Estimated by a model fitted to DFT

According to ML-predicted r2SCAN+rVV10, tetragonal TiAl(110) on a tetragonal Sr4P2O(101) substrate (remark: this method failed a lab check: work of separation) has a work of separation of 1.18 J m⁻².
According to ML-predicted r2SCAN+rVV10, a film of Ce(111) on MgAl2O4(001) (spinel type) (remark: this method failed a lab check: a work of adhesion's change between two substrates) has a work of separation of 1.14 J m⁻².
According to ML-predicted r2SCAN+rVV10, a film of Ba(110) on CaMoO4(001) (scheelite type) (remark: this method failed a lab check: a work of adhesion's change between two substrates) has a work of separation of 0.99 J m⁻².
According to ML-predicted r2SCAN+rVV10, monoclinic Sr2Ru3O10(100) on an orthorhombic RuP2(010) substrate (remark: this method failed a lab check: work of separation) has a work of separation of 0.52 J m⁻².
At the ML-predicted r2SCAN+rVV10 level, cubic C(110) on a cubic RbI(110) substrate shows a work of separation of 0.36 J m⁻².
At the ML-predicted r2SCAN+rVV10 level, cubic MgSe2(110) on a tetragonal AgAlSe2(101) substrate shows a work of separation of 0.77 J m⁻².
According to ML-predicted r2SCAN+rVV10, rhombohedral NaRhO2(0001) on a rhombohedral Ba3Nb2O8(0001) substrate has a work of separation of 1.56 J m⁻².
According to ML-predicted r2SCAN+rVV10, a film of Pt3Sn(111) on SiO2(001) (α-cristobalite structure) (remark: this method failed a lab check: a work of adhesion's change between two substrates) has a work of separation of 1.58 J m⁻².